Within ML-HSE06, As on Ge's site in CdGeTe2 [P3m1] (remark: further charges may be stable) is found to have a (+1/0) charge transition level above the VBM of 0.9 eV.
A vanadium-for-palladium substitution in PdTeO3 [C2/m] was studied in ML-r2SCAN+rVV10 with HSE06 band edges (remark: further charges may be stable), where its (+1/0) charge transition level above the VBM equals 1.2 eV.
Sr on Ag's site in SrAgPO4 [P-1] was studied in ML-HSE06 (remark: further charges may be stable), where its (+1/0) charge transition level above the VBM equals 3.5 eV.
A hydrogen interstitial in Sm3OSF5 [Pm] was studied in ML-r2SCAN with HSE06 band edges (remark: further charges may be stable; 4f levels left out), where its (+1/0) charge transition level above the VBM equals 2.9 eV.
A chlorine-for-oxygen substitution in KCrUO6(NO3) [P2_1/c] was studied in ML-r2SCAN with HSE06 band edges (remark: further charges may be stable), where its (+1/0) charge transition level above the VBM equals 2.1 eV.
An antimony vacancy in Na7Al2Sb5 [P2_1/m] was studied in ML-HSE06 (remark: further charges may be stable), where its (+1/0) charge transition level above the VBM equals 0.7 eV.
Within ML-HSE06, a selenium vacancy in CaSe2 [I4/mcm] (remark: further charges may be stable) is found to have a (+1/0) charge transition level above the VBM of 0.0 eV.
A tungsten-for-tantalum substitution in ScTaO4 [Pnc2] was studied in ML-DD-RSH-CAM (remark: further charges may be stable), where its (+1/0) charge transition level above the VBM equals 4.1 eV.
Within ML-r2SCAN with HSE06 band edges, a neodymium-for-cadmium substitution in CdGeAsP [Cc] (remark: further charges may be stable; 4f levels left out) is found to have a (+1/0) charge transition level above the VBM of 1.0 eV.
A fluorine-for-oxygen substitution in NiSiO3 [C2/c] was studied in ML-HSE06 (remark: further charges may be stable), where its (+1/0) charge transition level above the VBM equals 3.9 eV.
Within ML-DD-RSH-CAM, a tantalum antisite on the lithium site in LiTaO3 [R-3c] (remark: further charges may be stable) is found to have a (+1/0) charge transition level above the VBM of 5.3 eV.
Within ML-r2SCAN with HSE06 band edges, Pr on Ca's site in Ca3Al2Si3O12 [Ia-3d] (remark: further charges may be stable; 4f levels left out) is found to have a (+1/0) charge transition level above the VBM of 5.9 eV.
Within ML-r2SCAN with HSE06 band edges, a zinc-for-copper substitution in CuWO4 [P2/c] (remark: further charges may be stable) is found to have a (+1/0) charge transition level above the VBM of 1.8 eV.
Within ML-r2SCAN+rVV10 with HSE06 band edges, an arsenic-for-selenium substitution in KAuSe [Cmcm] (remark: further charges may be stable) is found to have a (+1/0) charge transition level above the VBM of 0.1 eV.
Within ML-DD-RSH-CAM, interstitial Hf in Ca2HfO4 [Pbam] (remark: further charges may be stable) is found to have a (+1/0) charge transition level above the VBM of 6.3 eV.
Within ML-HSE06, Co on Cu's site in CuGaS2 [I-42d] (remark: further charges may be stable) is found to have a (+1/0) charge transition level above the VBM of 1.3 eV.
P on C's site in MgC2 [P42/mnm] was studied in ML-r2SCAN with HSE06 band edges (remark: further charges may be stable), where its (+1/0) charge transition level above the VBM equals 2.7 eV.
Within ML-HSE06, a silicon vacancy in Lu4Zn2Cd2SiSe12 [P-1] (remark: further charges may be stable) is found to have a (+1/0) charge transition level above the VBM of 0.9 eV.
F on O's site in Sr(NO3)2 [Pa-3] was studied in ML-HSE06 (remark: further charges may be stable), where its (+1/0) charge transition level above the VBM equals 2.1 eV.
Pm on Mg's site in MgAl2O4 [Fd-3m] was studied in ML-r2SCAN with HSE06 band edges (remark: further charges may be stable; 4f levels left out), where its (+1/0) charge transition level above the VBM equals 6.8 eV.
Within ML-HSE06, a tellurium antisite on the magnesium site in Mg3BeTe4 [I-42m] (remark: further charges may be stable) is found to have a (+1/0) charge transition level above the VBM of 0.8 eV.
A zirconium-for-lutetium substitution in Lu2Sn2O7 [Fd-3m] was studied in ML-HSE06 (remark: further charges may be stable), where its (+1/0) charge transition level above the VBM equals 4.1 eV.
Within ML-r2SCAN with HSE06 band edges, a sulfur antisite on the zinc site in ordered Cd0.25Zn0.75S [P-43m] (remark: further charges may be stable) is found to have a (+1/0) charge transition level above the VBM of 0.8 eV.
N on As's site in MgAs4 [P41212] was studied in ML-DD-RSH-CAM (remark: further charges may be stable), where its (+1/0) charge transition level above the VBM equals 0.1 eV.